Predictions of a model fitted to DFT for known or invented materials:

I4/mmm TaNi2(001) on P41212 MgAs4(100) by ML-r2SCAN+rVV10 with HSE06 band edges (remark: this method failed a lab check) -> p-type Schottky barrier height 0.55 eV
Ca₄Ni₃Pd (space group P4/mmm) by ML-r2SCAN meta-GGA -> N(EF) 0.345 per eV per atom